interface of AgTaO3 with PbTiO3 (substrate: La0.5Y0.5ScO3(001)) / an ML model of a dielectric-dependent hybrid+SOC (remark: this method failed a lab check) / conduction band offset of PbTiO3 with respect to AgTaO3: -0.34 eV
amorphous Te-Se-Si (25 at.% Se and 16 at.% Si, balance Te) / ML-r2SCAN+D3 (remark: a learned potential made the glass) / formation energy per atom: -0.03 eV/atom
Cu3RuO5 in Pcca / ML-r2SCAN / formation energy per atom: -0.83 eV/atom
BiN in Fm-3m / ML-r2SCAN / bare plasma frequency ωpl: 3.01 eV